Estimates, from a fitted model

For each compound: ML-estimated hardness [GPa]; ML-estimated formation enthalpy [eV atom⁻¹]; ML-estimated bulk modulus [gigapascals]
GdC2Pt, 7.2 -0.48 167
Tl$_{4}$Fe$_{2}$O$_{9}$, 5.0 -1.12 159
HfSc$_{3}$Mn$_{9}$B$_{5}$, 13 -0.46 159
ErFeSi$_{4}$, 10 -0.47 132
CeSn$_{3}$Ge$_{5}$, 2.6 -0.27 70
Mn$_{2.021}$Fe$_{0.129}$Rh$_{5}$B$_{2}$, 6.2 -0.41 222
Al2Ce5Ru3, 3.8 -0.52 79
cubic ScW$_{2}$ (Fd-3m, cubic), 9 -0.03 198
Sc$_{9}$Cr$_{19}$Fe$_{19}$Co$_{19}$Ni$_{34}$, 2.3 -0.15 156
Sc$_{2}$RhPt$_{5}$B, 6.2 -0.93 214
SrMoS4, 1.7 -1.12 38.1
Zr$_{3}$CN$_{2}$, 19 -1.67 242
Ba$_{4}$ZrP$_{4}$, 3.2 -1.30 39.2
NiSO3, 5.0 -1.31 87
ZrNiP, 9 -1.21 169
K$_{0.25}$Rb$_{0.75}$C$_{8}$, 12 -0.01 87
IrPt5 (R32), 1.1 0.05 283
Ir$_{0.15}$Rh$_{0.85}$, 1.1 0.00 280
SrRh$_{5}$, 3.2 -0.08 158
Ni$_{1.04}$Ga$_{0.4825}$Al$_{1.4475}$, 9 -0.51 134
CoN$_{4}$, 5.7 0.58 56